The following values are all machine-learning estimates of the named functional's results, rather than calculations or measurements. Some random noise has been added.

This section concerns Ru on Ge's site next to interstitial Cr in zinc-blende SiGe (F-43m, an ordered alloy), whose Eb (neutral pair from neutral constituents, energy released on pairing) in ML-HSE06 hybrid DFT is about 1.5 eV.
Going by ML-HSE06 hybrid DFT, the total binding energy (neutral cluster relative to all its separate neutral parts, positive if bound) for the dopant-decorated vacancy As2Be2V in diamond-cubic Ge (Fd-3m) should be about 4.36 eV.
We report the ML-HSE06 hybrid DFT pairing energy (neutral pair from neutral constituents, positive means attraction) for Mg on Ge's site next to interstitial Zr in diamond-cubic Ge (Fd-3m) as 1.8 eV.
Checked the ML-HSE06 hybrid DFT binding energy (positive if they attract) (between neutral defects) for the sodium-palladium pair (Naᵢ–Pd_Ge) in Ge and got about 1.3 eV.
In this work, the incremental binding energy (separate cluster and interstitial minus the combined complex, all neutral) for Fe at an interstitial site added to a complex of one vacancy and two C on adjoining lattice sites in diamond cubic elemental silicon at the ML-HSE06 hybrid DFT level is about 3.20 eV.
For reference, the ML-HSE06 hybrid DFT incremental interstitial binding energy for Al at an interstitial site trapped by a monovacancy with one As substituted in its first shell in diamond-cubic germanium (remark: all defects neutral) is 5.18 eV.
Property: stepwise interstitial binding energy; system: an extra Na atom between lattice sites bound to a cluster of four Ga substituted next to a vacancy in elemental silicon-I (remark: all defects neutral); ML-HSE06 hybrid DFT value: 1.8 eV.
ML-HSE06 hybrid DFT predicts the binding energy of the added interstitial for an extra Al atom between lattice sites added to a dopant-vacancy complex of composition C3V in diamond-cubic Ge (remark: all defects neutral) to be about 6.4 eV.
For the binding energy (positive if they attract) (between neutral defects) for Pd on Ge's site next to Sb on Ge's site in zinc-blende SiGe (F-43m, an ordered alloy), the ML-HSE06 hybrid DFT value is 1.2 eV.
ML-HSE06 hybrid DFT | the S_i defect added to a vacancy whose nearest neighbours include four Sn in elemental silicon-I | incremental binding energy (separate cluster and interstitial minus the combined complex, all neutral) | 2.9 eV
The entry for Nb on a lattice site complexed with S on a lattice site in diamond cubic Si records the ML-HSE06 hybrid DFT binding energy for neutral pair from neutral constituents (energy released on pairing) as 2.50 eV.
